Estimated by a model fitted to DFT

Compound & Symmetry & System & Theory & Result \\
\hline
beta-Ga2O3 & C2/m & one O atom in an interstitial position in the first coordination shell of Ta at a site normally held by Ga & surrogate HSE06 & binding energy of the pair in charge state +2 0.34 eV \\
bixbyite In2O3 & Ia-3 & nearest-neighbor pair of substitutional Sb on the In sublattice and a Mg atom occupying an In site & surrogate HSE06 & binding energy (positive if they attract) (Fermi level at the host's own trapped hole's level) -0.05 eV \\
monoclinic HfO2 & - & In_Hf substitution paired with Y replacing a Hf atom & ML-HSE06 & neutral binding energy 1.06 eV \\
hafnon, HfSiO4 & - & first-neighbour pair formed by substitutional Se on the O site and the C-on-Hf substitution & ML-HSE06 & fixed-charge binding energy for C_Hf(-1) + Se_O(0) → C_Hf–Se_O(-1) 2.28 eV \\
sinoite (Si2N2O) & - & Ca at a site normally held by Si in the first coordination shell of a vacancy on the O sublattice & ML-HSE06 & reaction energy gain for Ca_Si(0) + v_O(0) → Ca_Si–v_O(0) 4.16 eV \\
C & Fd-3m & first-neighbour pair formed by an interstitial Co atom and one N atom in an interstitial position & ML-estimated HSE06 & binding energy (positive if they attract) (Co_i(0) + N_i(-1) → Co_i–N_i(-1)) 2.14 eV \\
zinc-blende InP & - & nearest-neighbour pair of substitutional Ca on the In site and substitutional Ti on the In site & ML-HSE06 & binding energy with the Fermi level at mid-gap 0.39 eV \\
zinc-blende GaAs & - & single O atom replacing As in the first coordination shell of substitutional Al on the Ga site & surrogate HSE06 & binding energy with pair and constituents neutral 0.45 eV \\
wurtzite AlN & - & nearest-neighbour pair of the As-on-N substitution and the C_N substitutional defect & estimated HSE06 & energy released by the reaction As_N(+1) + C_N(+1) → As_N–C_N(+2) 1.78 eV \\
InGaZnO4 & P2/m & Li substituting for In directly beside substitutional S on the O site, an ordered alloy & ML-HSE06 & binding energy (positive if they attract) (Li_In(-2) + S_O(0) → Li_In–S_O(-2)) 0.44 eV \\
wurtzite GaN & - & Mg on Ga's site next to interstitial C & estimated HSE06 & fixed-charge binding energy (q = -1) 0.51 eV \\
bulk 2H-MoS2 & - & K_Mo-Y_Mo complex & surrogate HSE06 & binding energy in the neutral charge state 1.5 eV \\